Estimated by a model fitted to DFT

## cubic CaF2, complex of a V_F vacancy and an extra, interstitial N atom
ML-HSE06 results
binding energy of the pair in charge state -1: 0.75 eV

## rutile TiO2, Ga on Ti's site next to W on Ti's site
ML-estimated HSE06 results
remark: shallow levels aren't counted
CBM-referenced depth of ε(-1/-2): 0 eV

## silicon, nearest-neighbour configuration of one Mn atom in an interstitial position and In substituting for Si
ML-estimated HSE06 results
neutral complex dissociation energy: 1.54 eV

## BeO, As on interstitial sites [+1], wurtzite
ML-predicted r2SCAN results
activation energy for migration: 1.26 eV

## monoclinic ZrO2 (space group P21/c), substitutional Sb on the Zr sublattice beside an As_O substitution
ML-HSE06 results
binding energy (positive if they attract) (As_O(+3) + Sb_Zr(+1) → As_O–Sb_Zr(+4)): 0.05 eV

## bixbyite Sc2O3, F replacing an O atom next to substitutional Ti on the Sc sublattice
ML-estimated HSE06 results
remark: shallow levels aren't counted
transition level for +1/0 relative to the VBM: 4.49 eV

## GaSb (space group F-43m), Br_int carrying total charge +1, zinc-blende
estimated r2SCAN results
migration enthalpy: 1.05 eV

## 2H-WS2, Si occupying one S site paired with the Zn-on-W substitution at nearest-neighbour distance
ML-HSE06 results
pair binding energy at total charge -3: -0.21 eV

## bixbyite In2O3, C_O-Te_O complex
surrogate HSE06 results
energy lowering upon pairing, C_O(+2) + Te_O(0) → C_O–Te_O(+2): 0.9 eV

## ZnTe (space group F-43m), substitutional Mg on the Zn sublattice beside Ga replacing a Te atom
surrogate HSE06 results
pair binding energy (Ga_Te(0) + Mg_Zn(0) → Ga_Te–Mg_Zn(0)): 0.31 eV

## HfO2 (space group Pca21), F on the O site paired with a K_i interstitial
surrogate HSE06 results
pair binding energy for a Fermi level at the host's own trapped hole's level: -0.08 eV

## 4H-silicon carbide (space group #186), pair made of substitutional In on the C site and substitutional vanadium on the Si site
ML-estimated DFT-HSE06 results
binding energy (positive if they attract) (Fermi level at mid-gap): 1.51 eV